Machine-learning estimates (not first-principles results).

Task: estimate the ML-DFT-PBEsol result for rhombohedral ordered Ta$_{0.2}$Nb$_{0.8}$C in R-3m.
Answer: bulk modulus B$_0$ 329 GPa

Q: What does an ML model of a dielectric-dependent hybrid+SOC give for the Sr$_{0.5}$Pb$_{0.5}$Zr$_{0.25}$Hf$_{0.75}$O$_3$/SrZr$_x$Ti$_{1-x}$O$_3$ (x = 0.5) interface, pseudomorphic on SrTiO$_3$(001) (remark: this method failed a lab check)?
A: The valence band discontinuity ΔE$_v$ (positive if higher in Sr$_{0.5}$Pb$_{0.5}$Zr$_{0.25}$Hf$_{0.75}$O$_3$) is 1.15 eV.

Q: What does ML-r2SCAN with HSE06 band edges give for a Cl-for-Se substitution (Cl$_{\mathrm{Se}}$) in monoclinic GeIrSe in P2$_1$ (remark: further charges may be stable)?
A: The charge-state transition level (1+/0) referenced to the VBM is 0.73 eV.

Task: estimate the ML-r2SCAN+U and HSE06 result for monoclinic YMnTeO$_6$ in C2/c.
Answer: low-frequency dielectric constant 13.0

Q: What does ML-r2SCAN+rVV10 with HSE06 band edges give for In (101) bonded to GeO$_2$ (100) (rutile type)?
A: The Schottky barrier height for electrons is -0.34 eV.

Task: estimate the ML-DFT-r2SCAN result for the (001) surface of BaLuF5 in P212121.
Answer: E$_{vac}$ − E$_{VBM}$ 7.41 eV

Task: estimate the ML-HSE06+SOC result for the In$_{0.25}$Ga$_{0.75}$As$_{0.4375}$P$_{0.5625}$/In$_x$Al$_{1-x}$As (x = 0.0625) interface, pseudomorphic on GaAs(001) (remark: this method failed a lab check).
Answer: valence band discontinuity ΔE$_v$ (positive if higher in In$_{0.25}$Ga$_{0.75}$As$_{0.4375}$P$_{0.5625}$) 0.26 eV

Q: What does ML-DFT-HSE06 give for orthorhombic BaSrMgS$_3$ in Pnma?
A: The predicted energy band gap is 3.36 eV.

Q: What does ML-DFT-r2SCAN give for orthorhombic Hf$_3$NbC$_3$ in Cmcm?
A: The ħω_p (r²SCAN) is 3.17 eV.

Task: estimate the ML-DFT-r2SCAN result for a neutral vacancy on the Ga sublattice (V$_{\mathrm{Ga}}$) in monoclinic TlGa$_3$(BO$_3$)$_4$ in P2/c (under gallium-rich conditions).
Answer: formation energy E$_f$ 10.30 eV

Task: estimate the ML-DFT-r2SCAN result for monoclinic KPbAsO$_4$ in P2$_1$/m.
Answer: valence-band hole effective mass 3.5 m_0

Q: What does ML-DFT-r2SCAN give for monoclinic Pr$_7$GaSb$_8$O$_{32}$ in C2?
A: The E$_{form}$ is -2.45 eV atom⁻¹.